Surrogate-model predictions

When a film of Co₂FeSi (100) on Cu₃Sn (021) is calculated with estimated r²SCAN+rVV10, the work of separation is 2.99 J/m².
We ran estimated r²SCAN+rVV10 on Pmmn Cu3Al(001) on Pnma Ca2Ge(100) (remark: this method failed a lab check: work of separation) and found that its work of separation is 1.5 J/m².
We ran estimated r²SCAN+rVV10 on a film of AgLaOS (102) on AgAlSe₂ (101) and found that its work of separation is 0.66 J/m².
When a film of YMg (100) on MgS (100) is calculated with estimated r²SCAN+rVV10 (remark: this method failed a lab check: work of separation), the work of separation is 1.53 J/m².
We ran estimated r²SCAN+rVV10 on a film of NbAs (001) on LaSn₃ (100) and found that its work of separation is 3.5 J/m².
We ran estimated r²SCAN+rVV10 on a film of Th (100) on Hf₅Te₄ (110) and found that its work of separation is 1.74 J/m².
When TiAl (101)/CeO₂ (110) is calculated with estimated r²SCAN+rVV10 (remark: this method failed a lab check: a work of adhesion's change between two substrates), the work of separation is 2.28 J/m².
We ran estimated r²SCAN+rVV10 on P4/nmm PrOBr(001) on I41/a CaMoO4(001) and found that its work of separation is 0.31 J/m².
We ran estimated r²SCAN+rVV10 on a film of Ho (101̄1) on TaB₂ (0001) and found that its work of separation is 4.28 J/m².
We ran estimated r²SCAN+rVV10 on Pmmn Ag3Sn(100) on Fm-3m KBr(110) (remark: this method failed a lab check: work of separation) and found that its work of separation is 0.34 J/m².
We ran estimated r²SCAN+rVV10 on Fm-3m SrF2(111) on R-3m Ba2PCl(0001) and found that its work of separation is 0.2 J/m².
We ran estimated r²SCAN+rVV10 on Pm-3m TbZn(100) on P4/mmm TiAl(101) and found that its work of separation is 2.97 J/m².
When a film of La₁₀Si₈O₃ (101̄0) on Mg (0001) is calculated with estimated r²SCAN+rVV10, the work of separation is 1.34 J/m².
We ran estimated r²SCAN+rVV10 on P6/mmm YSi2(10-11) on P21/c Co2Al9(011) and found that its work of separation is 1.93 J/m².
We ran estimated r²SCAN+rVV10 on a film of ZrC (100) on Ti₅Te₄ (100) and found that its work of separation is 0.63 J/m².
When I4/mmm Bi2O2Se(112) on P42/mnm ZnF2(101) is calculated with estimated r²SCAN+rVV10, the work of separation is 0.45 J/m².